Estimated by a model fitted to DFT

According to ML-predicted r²SCAN+rVV10, fcc Pd(110) covered by hexagonal NdGa2(0001) has an interfacial work of separation of 4.27 J/m^2.
According to ML-predicted r²SCAN+rVV10, cubic AlAs(111)A covered by cubic CdS(111)B has an interfacial work of separation of 2.05 J/m^2.
At the ML-predicted r²SCAN+rVV10 level, monoclinic Ir4Si5(001) covered by orthorhombic VB(010) shows an interfacial work of separation of 4.83 J/m^2.
According to ML-predicted r²SCAN+rVV10, P63mc CdS(11-20) on R-3m RbTmS2(0001) has an interfacial work of separation of 0.28 J/m^2.
At the ML-predicted r²SCAN+rVV10 level, orthorhombic MgSiN2(010) covered by hcp Lu(10-11) (remark: this method failed a lab check: work of separation) shows an interfacial work of separation of 2.62 J/m^2.
According to ML-predicted r²SCAN+rVV10, anti-Ruddlesden–Popper Ca4Bi2O(001) covered by cubic Co2MnSi(111) (remark: this method failed a lab check: work of separation) has an interfacial work of separation of 1.63 J/m^2.
According to ML-predicted r²SCAN+rVV10, Zr(0001) in contact with antifluorite-type Li2O(111) (remark: this method failed a lab check: a work of adhesion's change between two substrates) has an interfacial work of separation of 0.89 J/m^2.
At the ML-predicted r²SCAN+rVV10 level, orthorhombic BaTiO3(010) covered by trigonal IrGe4(10-11) (remark: this method failed a lab check: work of separation) shows an interfacial work of separation of 0.81 J/m^2.
At the ML-predicted r²SCAN+rVV10 level, P21/m Nb2Se3(10-1) on P41212 SiO2(100) (remark: this method failed a lab check: work of separation) shows an interfacial work of separation of 1.14 J/m^2.
According to ML-predicted r²SCAN+rVV10, rhombohedral Sr2NBr(0001) covered by rhombohedral GeTe(11-20) has an interfacial work of separation of 0.19 J/m^2.
At the ML-predicted r²SCAN+rVV10 level, cubic NbC(100) covered by cubic ThN(100) shows an interfacial work of separation of 2.19 J/m^2.
At the ML-predicted r²SCAN+rVV10 level, hexagonal Ti5Si3(10-10) covered by CsCl-type LiTl(100) shows an interfacial work of separation of 2.25 J/m^2.